Learned estimates of DFT results for materials that may not exist

crystal	functional	interface energy [J/m²]
Ta2AlC/3C-SiC(001) interface	ML-DFT-r2SCAN	1.53
ScIr2/BAs(001) interface	ML-DFT-r2SCAN	0.68
ScAs/c-BN(110) interface	ML-DFT-r2SCAN	2.99
α-FeSi2/Ge(111) interface	ML-DFT-r2SCAN	1.58